Values estimated by a neural network.

ML-r2SCAN run on hexagonal K2La in P6/mmm, hexagonal finished: imaginary part of the interband dielectric function at 0.75 eV = 27.8
ML-r2SCAN+SOC run on trigonal Na2ThAs2 in P-3m1, trigonal finished: SOC-induced spin-splitting parameter α (conduction band) = 0.0000 eV Å